Estimated by a model fitted to DFT

ML-predicted HSE06 run on monoclinic HfO2, Mn on Hf's site next to Sn on Hf's site finished: binding energy (positive if they attract) (Fermi level at mid-gap) = 0.09 eV